Machine-learning estimates for possibly hypothetical materials.

With ML-r²SCAN + spin-orbit coupling, we obtain for hexagonal Ag2Cl5Sc (P-62m) a conduction band spin-splitting energy of 0 meV.
Calculations on orthorhombic GdIrO3 (Cmcm) with ML-r²SCAN + spin-orbit coupling yield a conduction band spin-splitting energy of 0 meV.
Calculations on K2CuH3 (C2/c) with ML-r²SCAN + spin-orbit coupling yield a conduction band spin-splitting energy of 0 meV.
Calculations on K2NaGa3F12 (R-3m) with ML-r²SCAN + spin-orbit coupling yield a conduction band spin-splitting energy of 0 meV.
With ML-r²SCAN + spin-orbit coupling, we obtain for trigonal Ag2BaC2O6 (P-3) a conduction band spin-splitting energy of 0 meV.
Calculations on rhombohedral BeCl6PbRb2 (R-3) with ML-r²SCAN + spin-orbit coupling yield a conduction band spin-splitting energy of 0 meV.
Calculations on monoclinic As2LaO12SeTa (Cc) with ML-r²SCAN + spin-orbit coupling yield a conduction band spin-splitting energy of 5 meV.
With ML-r²SCAN + spin-orbit coupling, we obtain for cubic O6PuRb2U (Fm-3m) a conduction band spin-splitting energy of 0 meV.